BaSr4SnTe5Se in No. 43; ML-r2SCAN+rVV10; m*_DOS,h: 2.3 m₀
CaZn4S5 in No. 156; ML-r2SCAN+rVV10; m*_DOS,h: 2.7 m₀
CaGa2Se2S2 in No. 66; ML-DFT-r2SCAN; m*_DOS,h: 1.3 m₀
Cs2Ca2(SeO4)3 in P213; ML-DFT-r2SCAN; m*_DOS,h: 23 m₀
CrTiO2N in No. 9; ML-DFT-r2SCAN; m*_DOS,h: 5 m₀
SrAg2GeSe4 in No. 23; ML-r2SCAN+rVV10; m*_DOS,h: 0.38 m₀
CsSc(HVO4)2 in P21/c; ML-DFT-r2SCAN; m*_DOS,h: 10 m₀
C14H8GaFeN7 in No. 12; ML-r2SCAN+rVV10; m*_DOS,h: 12 m₀
Fr6Cs2Eu2Cu3F20 in No. 64; ML-DFT-r2SCAN; m*_DOS,h: 11 m₀
AgGeF6 in Pnna; ML-DFT-r2SCAN; m*_DOS,h: 11 m₀
N10H12Cl2O4 in No. 14; ML-r2SCAN+rVV10; m*_DOS,h: 10 m₀
Rb2CaCdF6 in I4/m; ML-DFT-r2SCAN; m*_DOS,h: 12 m₀